Approximate values from a learned model for real and hypothetical materials

According to ML-r2SCAN+rVV10 with HSE06 band edges, I4/mcm Nb5Si3(101) on Pna21 ZnGeN2(010) (remark: this method failed a lab check) has a φBp of 2.30 eV.
According to ML-r2SCAN+rVV10 with HSE06 band edges, hexagonal YGa2(10-11)/α-CdP2(100) (remark: this method failed a lab check) has a φBp of 1.17 eV.
According to ML-r2SCAN+rVV10 with HSE06 band edges, cubic YH2(111)/ε-ZnO2H2(010) (remark: this method failed a lab check) has a φBp of 4.53 eV.
According to ML-r2SCAN+rVV10 with HSE06 band edges, Fd-3m YIr2(110) on R-3c LaAlO3(10-14), fit 2 (remark: this method failed a lab check) has a φBp of 3.55 eV.